A fitted model's guesses for real and hypothetical materials:

| Crystal | Symmetry | Functional | Average sound velocity [km s⁻¹] |
|---|---|---|---|
| EuSc2S4 | Pnma | ML-r²SCAN | 3.5 |
| ScPd2Ga2 | Pmmn | ML-r²SCAN | 2.4 |